Approximate values from a learned model for possibly hypothetical materials (not simulated directly)

1. a-Al₀.₉Mg₀.₁O₁.₄₅/GaSb insulator-semiconductor interface: ML-r2SCAN with hybrid band edges (remark: a learned potential made the glass; this method failed a lab check) conduction band offset ΔE_c (positive if lower in the semiconductor) 2.31 eV
2. BiBS₃ in P2₁/m, #11, tin atom occupying a bismuth lattice site: ML-r2SCAN+rVV10 with HSE06 band edges (remark: further charges may be stable) ε(1+/0) − E_v 0.81 eV
3. B1 NdS(100) deposited on cubic GaAs(110): ML-r2SCAN+rVV10 (remark: this method failed a lab check) interfacial work of separation 1.09 J/m^2
4. orthorhombic YSi(010)/rhombohedral CdCl₂(0001) interface: ML-r2SCAN+rVV10 with HSE06 band edges (remark: this method failed a lab check) Schottky barrier height for electrons 0.21 eV
5. AgCu3S2 in Ibam, S on Cu's site: ML-r2SCAN+rVV10 with HSE06 band edges (remark: further charges may be stable) ε(1+/0) − E_v 0.29 eV
6. non-crystalline (MgO)₀.₅₄(TiO₂)₀.₄₆: ML-DFT-r2SCAN (remark: a learned potential made the glass) predicted band gap E_g including band-tail states 3.15 eV
7. FeHf₂N₃ in Immm, #71: ML-DFT-r2SCAN predicted energy gap 0.00 eV
8. amorphous La48Ti31W15Sc6 oxide: ML-r2SCAN with HSE06's shift (remark: a learned potential made the glass; this method failed a lab check) predicted Tauc gap 4.41 eV
9. In0.9375Ga0.0625As/In0.25Ga0.75As0.0625P0.9375 on GaAs(001): ML-HSE06+SOC (remark: this method failed a lab check) valence band offset ΔE_v (positive if lower in the second layer) 0.67 eV
10. RhPdPt in P3m1, #156: ML-DFT-r2SCAN predicted energy gap 0.00 eV
11. full-Heusler ScCo₂Sn: ML-PBEsol+SOC resistivity ρ at 300 K 15.1 μΩ·cm
12. a-SiO₂/(Ho,Ca)O_x/a-HfO₂ (Ho:Ca = 75:25 in the interlayer): ML-DFT-r2SCAN (remark: a learned potential made the glass; this method failed a lab check; the HfO2 is largely crystalline) ΔV_T -0.503 V
13. non-crystalline Al₀.₅₈Hf₀.₂₅Zr₀.₁₇O₁.₁₈₁N₀.₃₅₃: ML-r2SCAN with HSE06's shift (remark: a learned potential made the glass; this method failed a lab check) predicted Tauc gap 4.12 eV
14. K₃CoBr₅ in Pnma, #62: ML-r2SCAN+U+rVV10 E_f -1.55 eV per atom
15. (001) RuRh₅Mg₆ surface in P1̄, #2: an ML model of the study of adsorption in HSE06+D4 (starting from r2SCAN's structures) H* adsorption energy ΔE_ads (hybrid DFT, HSE06+D4) -1.09 eV
16. Mn3FePd12 in Cmmm: ML-DFT-r2SCAN resistivity ρ at 300 K 10.8 μΩ·cm
17. Cu₂CoSiO₅ in C2/c, #15: ML-r2SCAN+U predicted energy gap 1.42 eV
18. In₀.₁₈₇₅Al₀.₈₁₂₅As₀.₉₃₇₅Sb₀.₀₆₂₅/HgₓMg₁₋ₓS (x = 0.625) heterostructure on a (001) InP substrate: ML-HSE06+SOC (remark: this method failed a lab check) conduction band offset ΔE_c (positive if lower in the first layer) -1.07 eV
19. Hf7Cd3Cu4S19 in F-43m, temperature: 300: ML-DFT-r2SCAN directionally averaged lattice thermal conductivity κ_l at 300 K for a monoisotopic composition (Peierls–Boltzmann equation, r2SCAN) 2.62 W/mK
20. Ba₅Ag₂As₂S in C2/m, #12: ML-DFT-HSE06 predicted energy gap 0.90 eV
21. tetragonal TiAlN₂(001) [rock salt (100)]/cubic MgAl₂O₄(100) interface: ML-r2SCAN+rVV10 with HSE06 band edges (remark: this method failed a lab check) Schottky barrier height for electrons 2.29 eV
22. KMgZrF₇ in P2₁/c, #14: ML-DFT-HSE06 predicted energy gap 8.68 eV
23. β-AlₓIn₁₋ₓGaO₃ (x = 0.5)/β-(AlₓGa₁₋ₓ)₂O₃ (x = 0.125) heterostructure on a (2̄01) β-Ga₂O₃ substrate: an ML model of a dielectric-dependent hybrid+SOC (remark: this method failed a lab check) conduction band offset ΔE_c (positive if lower in the first layer) 0.07 eV
24. monolayer SnSe2 on Pd(110): ML-r2SCAN+rVV10 with HSE06 band edges (remark: this method failed a lab check) Schottky barrier height for electrons 0.18 eV